compound & space group & system & method & remark & defect's formation energy in mid-gap, under the growth that favours it [eV] \\
\hline
Ge3Si13 & P1 & B on Si's site & an ML model of the study of a defect (r²SCAN, against HSE06's band edges) & further charges may be stable & 0.69 \\